Properties predicted by machine learning for possibly hypothetical materials (not first-principles results):

ML-r²SCAN run on titanium uranium nitride TiUN2 (space group R-3m), neutral nitrogen monovacancy (V(N)), under nitrogen-rich conditions finished: formation energy = 4.0 eV
ML-HSE run on Sc2SnSe3S (space group Pnma) (remark: without LO-TO splitting) finished: highest zone-center phonon frequency = 334 cm⁻¹
an ML model of a learned potential run on amorphous Ge17Sb6Se70Te7 finished: density = 4.3 g/cm³
ML-r²SCAN+rVV10 run on amorphous Nb70Pb19Ti11 oxide (remark: a learned potential made the glass) finished: formation energy = -2.7 eV/atom
ML-r²SCAN run on LaTl intermetallic (space group Pm-3m) finished: predicted band gap = 0.0 eV
ML-RPBE run on Sc3Cu2Ga intermetallic (space group P-3m1), (0001) face finished: adsorption energy of CO by RPBE = -1.7 eV
ML-r²SCAN run on Cu5TeS3 (space group Pnma) finished: formation energy = -0.2 eV per atom
ML-r²SCAN run on titanium vanadium carbide TiV2C2 (space group R-3m) finished: plasma frequency = 3.3 eV